Estimates for ideal, clean interfaces

| formula | functional | work of separation (WoS) [J m⁻²] |
|---|---|---|
| tetragonal iron platinum (001)/α-Pt2Si(112) | ML-estimated r2SCAN+rVV10 | 4 |